Machine-learning estimates, not calculations

## wurtzite GaN (space group P6_3mc), Sb-Y pair (Sb_Ga–Y_Ga)
estimated HSE06 results
remark: shallow levels aren't counted
charge-state transition level (+/2+) referenced to the VBM: 3.19 eV

## quartz (SiO2) (space group P3_221), Ge-K pair (Ge_Si–K_Si)
ML-estimated HSE06 results
complex binding energy for Ge_Si^{0} + K_Si^{+} -> (Ge_Si-K_Si)^{+} (energy cost of separating the pair): 0.45 eV

## 3C-SiC, Be-F pair (Be_Si–F_i)
ML-estimated HSE06 results
complex binding energy for Be_Si^{-} + F_i^{+} -> (Be_Si-F_i)^{0} (energy cost of separating the pair): 2.45 eV

## sinoite (Si2N2O), Be-P pair (Be_Si–P_Si)
ML-HSE06 results
complex binding energy for EF at the CBM (energy cost of separating the pair): -1.84 eV